1. Ce₁₂Mg₂₃Sb₂As₂₃ (#215): ML-DFT (r2SCAN) shear modulus 34.4 GPa
2. Fr₃KLa₂C₁₂S₄ (#2): ML-DFT (r2SCAN) bulk modulus 48.4 GPa
3. Nd₂O₂Se(011̄1)/BaWO₄(101) stack: ML-r2SCAN+rVV10 with HSE06 band edges (remark: 4f levels left out) valence offset (film less substrate) 3.08 eV
4. Y₀.₉₅Nb₀.₀₅O₁.₅₅ glass: ML-r2SCAN with HSE06's shift (remark: a learned potential made the glass; this method failed a lab check) estimated Tauc gap 4.75 eV
5. Si₃Mo/a-SiO₂: ML-DFT (r2SCAN) (remark: a learned potential made the glass) unrelaxed work of separation 0.48 J/m²
6. GaTe (#12), strontium interstitial (Srᵢ): an ML model of the study of a defect (r2SCAN+rVV10, against HSE06's band edges) (remark: further charges may be stable) defect's formation energy in mid-gap, under the growth that favours it 2.50 eV
7. sulvanite-type Cu₃TaTe₄, tungsten incorporated on the tantalum sublattice (WTa): ML-DD-RSH-CAM (remark: further charges may be stable) transition level above valence band (0/-1) 1.57 eV
8. P63/mmc Re(10-10) on Fm-3m CaS(100), fit 2: ML-r2SCAN+rVV10 with HSE06 band edges (remark: this method failed a lab check) electron barrier 0.70 eV
9. Pnma Ni2Si(100) on P6/mmm CoSn(10-10), fit 3: ML-r2SCAN+rVV10 (remark: this method failed a lab check) work of separation 3.38 J/m²
10. 1L SnSe₂/Bi(011̄2): ML-r2SCAN+rVV10 with HSE06 band edges (remark: this method failed a lab check) electron barrier 0.12 eV
11. amorphous Bi60Si26Zn8Ga6 oxide: ML-r2SCAN+rVV10 (remark: a learned potential made the glass) Young's modulus 55 GPa
12. Si₀.₄₃Al₀.₄B₀.₁₇O₁.₇₁₅ glass: ML-r2SCAN+rVV10 (remark: a learned potential made the glass) formation energy -2.95 eV/atom
13. 1L WSSe (Se side down)/NiSi₂(110): ML-r2SCAN+rVV10 unrelaxed work of separation 0.36 J/m²
14. HfVAlC (P63mc), (10-10) surface: ML-DFT (PBEsol) surface energy 2.11 J/m2
15. Al₆₉Ni₂₇Zn₄ glass (mass density 2.505 g cm⁻³): ML-r2SCAN+rVV10 (remark: a learned potential made the glass) Young's modulus 140 GPa
16. a-B₀.₉Zn₀.₁O₁.₄₅ on a GaN substrate: ML-r2SCAN with hybrid band edges (remark: a learned potential made the glass; this method failed a lab check) electron barrier 4.13 eV
17. B₀.₇₃Sn₀.₂₇O₁.₆₃₅ glass: ML-r2SCAN with HSE06's shift (remark: a learned potential made the glass; this method failed a lab check) estimated Tauc gap 4.51 eV
18. Pd₂Sn (#62): ML-hybrid DFT (HSE06) estimated band gap 0.00 eV
19. SiO₂ (#20), hydrogen incorporated on the oxygen sublattice (HO), in the growth that favours it most: ML-r2SCAN with HSE06 band edges (remark: further charges may be stable) formation energy with Fermi level in mid gap 1.92 eV
20. NaAlGeSe₄ (#82), iron incorporated on the aluminum sublattice (FeAl), in the growth that favours it most: ML-r2SCAN+rVV10 with HSE06 band edges (remark: further charges may be stable) formation energy with Fermi level in mid gap 0.38 eV
21. LuRh₃C (110) surface (#221): ML-r2SCAN+rVV10 surface energy 2.46 J/m2
22. monolayer BiOI on Cd(10-10): ML-r2SCAN+rVV10 unrelaxed work of separation 0.30 J/m²
23. Nb₃B₂(100)/cubic La(100) stack: ML-r2SCAN+rVV10 (remark: this method failed a lab check) work of separation 2.99 J/m²
24. Ni₆GeO₈ (#220), Ni–Ge antisite pair, charge: 0: ML-r2SCAN+U energy to exchange two nearby atoms 2.32 eV